# Predictions of a model fitted to DFT for real and hypothetical materials (not calculations)

Ag2ORa6 (P21/c) was studied in ML-DFT (r2SCAN), where its product of electrical resistivity ρ and carrier mean free path λ equals 55 ×10⁻¹⁶ Ω m².